Estimates for ideal, clean interfaces

ML-estimated r²SCAN+rVV10 run on film of HoHg(110) (Pm-3m) on TlCl(110) (Pm-3m) (remark: this method failed a lab check: work of separation) finished: ideal work of separation = 1.39 J/m²
ML-estimated r²SCAN+rVV10 run on P6/mmm NbAu2(10-10) on Pnma NiSi(111) finished: ideal work of separation = 4.07 J/m²
ML-estimated r²SCAN+rVV10 run on film of ScPd3(100) (Pm-3m) on V6Si5(010) (Ibam) finished: ideal work of separation = 3.87 J/m²
ML-estimated r²SCAN+rVV10 run on film of In(001) (I4/mmm) on Pd4S(100) (P-42_1c) finished: ideal work of separation = 2.96 J/m²